ML estimates for materials that may not exist (not first-principles results).

triclinic Mg3P5Zr3 (P1) was studied in ML-GW (G0W0 from r2SCAN), where its estimated E_g equals 0.47 eV.
Within ML-hybrid DFT (HSE06), monoclinic Ba4LiN7W2 (P2/c) is found to have an estimated E_g of 3.04 eV.
tetragonal Hg10In4Se8SiTc (P4/nmm) was studied in ML-hybrid DFT (HSE06), where its estimated E_g equals 0.00 eV.
rhombohedral Al4As4InP (R3m) was studied in ML-hybrid DFT (HSE06), where its estimated E_g equals 2.07 eV.
Within ML-HSE06 with spin-orbit coupling, SbInO4 (P2/c) is found to have an estimated E_g of 2.90 eV.
AgGaZrS4 (P4122) was studied in ML-hybrid DFT (HSE06), where its estimated E_g equals 1.11 eV.
Within ML-hybrid DFT (HSE06), monoclinic F4Fr2P2Ru (C2/m) is found to have an estimated E_g of 1.73 eV.
orthorhombic Np3O8 (Cmmm) was studied in ML-PBE0, where its estimated E_g equals 3.20 eV.
monoclinic CaF10Pb (P2/m) was studied in ML-hybrid DFT (HSE06), where its estimated E_g equals 3.41 eV.
rhombohedral AsIn15O24 (R3) was studied in ML-hybrid DFT (HSE06), where its estimated E_g equals 1.61 eV.
triclinic F22TiY6 (P-1) was studied in ML-hybrid DFT (HSE06), where its estimated E_g equals 5.98 eV.
cubic Fr2I6KLa (Fm-3m) was studied in ML-hybrid DFT (HSE06), where its estimated E_g equals 4.47 eV.
Within ML-hybrid DFT (HSE06), Sr2SbCl (I41/amd) is found to have an estimated E_g of 1.49 eV.
Within ML-HSE06+D3, tetragonal Al2Hg2InS8Sc (P-4) is found to have an estimated E_g of 2.92 eV.
rhombohedral NaO6Sr3Ta (R-3c) was studied in ML-hybrid DFT (HSE06), where its estimated E_g equals 5.45 eV.
Within ML-hybrid DFT (HSE06), tetragonal LiN2O6Rb (I-42d) is found to have an estimated E_g of 5.65 eV.
monoclinic MgPu2Te6Tl3 (C2/m) was studied in ML-hybrid DFT (HSE06), where its estimated E_g equals 0.00 eV.
Within ML-hybrid DFT (HSE06), cubic GaLiPdZr (F-43m) is found to have an estimated E_g of 1.13 eV.
monoclinic S8SnTa4 (C2/m) was studied in ML-hybrid DFT (HSE06), where its estimated E_g equals 0.00 eV.
Within ML-HSEsol, rhombohedral Al2O12Se3 (R-3) is found to have an estimated E_g of 5.79 eV.
Within ML-GW (G0W0 from HSE06), triclinic Cd2CuGa8S16Zn (P-1) is found to have an estimated E_g of 1.95 eV.
trigonal C6FeN6Pb2 (P-3) was studied in ML-hybrid DFT (HSE06), where its estimated E_g equals 4.81 eV.
Sr5Zr4TiO15 (Cm) was studied in ML-GW (G0W0 from r2SCAN), where its estimated E_g equals 4.99 eV.
orthorhombic Ca2GeLaN (Cmcm) was studied in ML-hybrid DFT (HSE06), where its estimated E_g equals 0.00 eV.